Output of a DFT surrogate for possibly hypothetical materials (not simulated directly)

When Bi7 La9 O24 [#2] is calculated with ML-r²SCAN, the predicted energy band gap is 2.77 eV. We ran ML-HSE06 with spin-orbit coupling where it matters, averaged at 300 K, over all directions on As1 La1 O1 Zn1 [#129] and found that its average hole effective mass (HSE06) is 0.43 mₑ.